Within ML-r2SCAN with HSE06 band edges, a Va(Be) center in BeLi2S4Sn (I-4) (growth conditions giving the lowest defect formation energy) (remark: further charges may be stable) is found to have a formation energy with Fermi level in mid gap of 1.84 eV.
Within ML-r2SCAN+rVV10, Bi4SbSe13Sn6 (P2_1/c) is found to have a predicted band gap of 0.00 eV.
Within ML-r²SCAN, CaO19Sr6Zr6 (Fm-3m) is found to have a mean lattice thermal conductivity with one isotope of each element at 300 K by the Boltzmann equation in r2SCAN of 2.48 W/(m K).
Within ML-r²SCAN, crystalline MoRe on amorphous Al2O3 (remark: a learned potential made the glass) is found to have a unrelaxed work of separation of 2.35 J/m².